Estimated by a model fitted to DFT

We ran ML-r2SCAN+rVV10 on Ti<sub>3</sub>AlC (111) deposited on rhombohedral Ga<sub>2</sub>O<sub>3</sub> (0001) (remark: this method failed a lab check: work of separation) and found that its work of separation is 2.64 J/m².
We ran ML-r2SCAN+rVV10 on R-3c Ni3C(01-12) on Pm-3m MgAg(110) and found that its work of separation is 3.18 J/m².
We ran ML-r2SCAN+rVV10 on FeP<sub>2</sub> (101) deposited on RuS<sub>2</sub> (100) and found that its work of separation is 2.93 J/m².
We ran ML-r2SCAN+rVV10 on CoGe (100) deposited on ZnCO<sub>3</sub> (10-14) (remark: this method failed a lab check: work of separation) and found that its work of separation is 0.49 J/m².
We ran ML-r2SCAN+rVV10 on CoAl (110) on YOF (0001) (remark: this method failed a lab check: a work of adhesion's change between two substrates) and found that its work of separation is 0.38 J/m².
We ran ML-r2SCAN+rVV10 on thallium hexachloroplatinate (110) [Fm$\bar{3}$m]/barium stannate (110) [Pm$\bar{3}$m] and found that its work of separation is 0.43 J/m².
When Fe (110) on MoO<sub>3</sub> (100) is calculated with ML-r2SCAN+rVV10 (remark: this method failed a lab check: a work of adhesion's change between two substrates), the work of separation is 1.68 J/m².
We ran ML-r2SCAN+rVV10 on Cu<sub>2</sub>WS<sub>4</sub> (001) deposited on Na<sub>3</sub>AgO<sub>2</sub> (001) and found that its work of separation is 0.4 J/m².
We ran ML-r2SCAN+rVV10 on CaI<sub>2</sub> (0001) deposited on Cu<sub>2</sub>SiSe<sub>3</sub> (010) and found that its work of separation is 0.19 J/m².
We ran ML-r2SCAN+rVV10 on Zn (0001) deposited on Nb<sub>3</sub>Si (100) and found that its work of separation is 3.05 J/m².
When LaYO<sub>3</sub> (110) deposited on SiC (111)A (F-43m) is calculated with ML-r2SCAN+rVV10, the work of separation is 2.98 J/m².
We ran ML-r2SCAN+rVV10 on PdCoO<sub>2</sub> (0001) deposited on NbPd<sub>3</sub> (001) and found that its work of separation is 5.57 J/m².